Values estimated by a neural network for materials that may not exist (not first-principles results):

Ra2BaO3 (space group P-3m1) / ML-HSE06 / predicted energy band gap 3.3 eV
C6H5N2NaO6 (space group C2) / ML-r²SCAN+rVV10 / compression modulus 24 GPa
stack with Te oxide between amorphous SiO2 and amorphous HfO2 at a coverage of 10.9×10¹⁴ cations/cm² / ML-r²SCAN (remark: a learned potential made the glass; this method failed a lab check; the HfO2 is largely crystalline) / ΔVth -0.91 V
Ta (110)/1L MoSi2N4 / ML-r²SCAN+rVV10 with HSE06 band edges (remark: this method failed a lab check) / ΦBn 0.6 eV
Pt2SnVSe6 (space group P1) / ML-r²SCAN+rVV10 / E_form -0.5 eV/atom
MoIr3 in contact with 6H-SiC (000-1) / ML-r²SCAN / interface energy E_int 0.9 J/m^2
LiSbSe2 (space group Pnma), Sb vacancy, optimal growth conditions for forming the defect / ML-r²SCAN+rVV10 with HSE06 band edges (remark: further charges may be stable) / defect formation energy at mid-gap 0.9 eV
Mg8WS7O32 (space group P-1), (110) surface plane / ML-r²SCAN / E_vac − E_VBM 7.4 eV
NaLaSe2 (space group R-3m) / ML-r²SCAN+rVV10 / hole effective mass 1.3 mₑ
ZnxCd1−xSe (x = 0.3125)–InxGa1−xP (x = 0.6875) heterointerface, coherently strained to (001)-oriented InP / ML-HSE06+SOC (remark: this method failed a lab check) / ΔEv (Zn0.3125Cd0.6875Se relative to In0.6875Ga0.3125P) -0.4 eV
GaAs/Al0.6875Ga0.3125As0.8125Sb0.1875 on In0.1875Al0.8125P(001) / ML-HSE06+SOC (remark: this method failed a lab check) / ΔEc (Al0.6875Ga0.3125As0.8125Sb0.1875 relative to GaAs) -0.1 eV
CuAlO2 (01-12) [R-3m]/LaFeO3 (110) [Pnma] heterojunction / ML-r²SCAN+rVV10 with HSE06 band edges / ΔEv (CuAlO2 relative to LaFeO3) 1.3 eV